Formula, Symmetry, Case, Theory, Formation energy [eV]
Ca5Ge2S8, "Immm, orthorhombic", "v_Ca⁰ defect, Ca-rich limit", ML-r2SCAN meta-GGA, 6.17
DyRuSi2, "P21/m, monoclinic", "v_Dy⁰ defect, Dy-rich limit", ML-r2SCAN meta-GGA, 4.36